1. film of CaSO$_{4}$(100) on Si$_{2}$N$_{2}$O(110): ML-r2SCAN+rVV10 with HSE06 band edges valence-band edge of the film above that of the substrate -1.59 eV
2. film of ThSe$_{2}$(101) on GaSb(100): ML-r2SCAN+rVV10 with HSE06 band edges valence-band edge of the film above that of the substrate -1.23 eV
3. film of cubic BN(110) on NaN$_{3}$(01$\bar{1}$2): ML-r2SCAN+rVV10 with HSE06 band edges valence-band edge of the film above that of the substrate 0.42 eV
4. film of SrZn$_{2}$P$_{2}$(10$\bar{1}$1) on Sb$_{2}$Te$_{3}$(0001): ML-r2SCAN+rVV10 with HSE06 band edges valence-band edge of the film above that of the substrate 0.49 eV
5. film of HgF$_{2}$(110) on La$_{2}$Zr$_{2}$O$_{7}$(110): ML-r2SCAN+rVV10 with HSE06 band edges valence-band edge of the film above that of the substrate -0.99 eV
6. film of cubic BN(100) on AlInAs$_{2}$(100) [zincblende (110)]: ML-r2SCAN+rVV10 with HSE06 band edges valence-band edge of the film above that of the substrate -1.78 eV
7. film of Pr$_{2}$O$_{2}$S(01$\bar{1}$1) on SiO$_{2}$(001) [P4$_{1}$2$_{1}$2]: ML-r2SCAN+rVV10 with HSE06 band edges (remark: 4f levels left out) valence-band edge of the film above that of the substrate 2.41 eV
8. film of orthorhombic perovskite BaTiO$_{3}$(010) on ZnO(11$\bar{2}$0): ML-r2SCAN+rVV10 with HSE06 band edges valence-band edge of the film above that of the substrate -0.48 eV
9. film of MgO(100) on LiAlSi(110): ML-r2SCAN+rVV10 with HSE06 band edges valence-band edge of the film above that of the substrate -3.66 eV
10. film of ZnSiAs$_{2}$(101) on GaSb(110): ML-r2SCAN+rVV10 with HSE06 band edges valence-band edge of the film above that of the substrate -0.48 eV
11. film of LaInO$_{3}$(001) on TiPtGe(110), coincidence cell 2: ML-r2SCAN+rVV10 with HSE06 band edges valence-band edge of the film above that of the substrate -2.81 eV
12. film of RuSi(100) on cubic CdS(100): ML-r2SCAN+rVV10 with HSE06 band edges valence-band edge of the film above that of the substrate 1.27 eV
13. film of ZnCl$_{2}$(010) on TiP$_{2}$S$_{6}$(110): ML-r2SCAN+rVV10 with HSE06 band edges valence-band edge of the film above that of the substrate -1.35 eV
14. Fm-3m K2PtCl6(110) on Fm-3m PbSe(111): ML-r2SCAN+rVV10 with HSE06 band edges valence-band edge of the film above that of the substrate -2.71 eV
15. film of CoCr$_{2}$O$_{4}$(100) on BaZrN$_{2}$(001): ML-r2SCAN+rVV10 with HSE06 band edges valence-band edge of the film above that of the substrate -1.46 eV
16. film of hexagonal CdSe(0001)A on Na$_{2}$Te(111): ML-r2SCAN+rVV10 with HSE06 band edges valence-band edge of the film above that of the substrate 0.30 eV